| compound | space group | functional | energy of the next conduction band above the lowest one [eV] |
|---|---|---|---|
| KNaF2 | R-3m | ML-r²SCAN | 3.9 |